ML-r2SCAN gives the neutral As vacancy in As2BaNa3 (Immm, No. 71) (As-rich growth conditions) a defect formation enthalpy ΔH_f of 2.05 eV. ML-r2SCAN predicts that Ge2O5Sr (P-1, No. 2) has a static k value of 11.4. ML-r²SCAN+rVV10 gives amorphous Ti48Al29Zr23 oxide (remark: a learned potential made the glass) a dens. of 4.16 g cm⁻³. ML-r²SCAN+rVV10 with HSE06 band edges gives an orthorhombic NiSi(001) contact to tetragonal ZnSnAs2(110) (remark: this method failed a lab check) a φ_Bn of 0.21 eV. ML-r2SCAN gives B2Ca2Fe5Ga (P4/mbm, No. 127) an estimated E_g of 0.00 eV. ML-r²SCAN+rVV10 gives the (312) facet of AlMg4Pd (I422, No. 97) a surface energy per unit area of 1.05 J/m^2. ML-r2SCAN gives Ti90W10 glass (remark: a learned potential made the glass; the modulus is about 15% above a fully relaxed glass's) a Young's modulus of 91 GPa. ML-HSE06+SOC gives Hg0.25Cd0.6875Mg0.0625Te/InP, coherently strained to (110)-oriented InSb (remark: this method failed a lab check) a valence band step from InP to Hg0.25Cd0.6875Mg0.0625Te of -0.06 eV.